Estimates, from a fitted model

Columns: ML-estimated lattice component of the thermal conductivity [W m⁻¹ K⁻¹]; ML-estimated bulk modulus B [gigapascals]
Sn$_3$LuSm$_3$B$_{15}$: 13 150
Nb$_{0.76}$V$_{0.24}$Ir: 8 290
Cu$_{0.0085}$Ag$_{0.0015}$Bi$_2$Te$_2$Se (R$\bar{3}$m, #166): 0.9 39
BeCsAs: 3.4 32
MnMoAs$_2$: 7.9 110
CuSmGe (Pnma, #62): 5.3 90
Cd2.25Zn0.75As2: 0.9 58
Cu$_{0.41}$Ag$_{0.59}$InTe$_2$: 1.8 38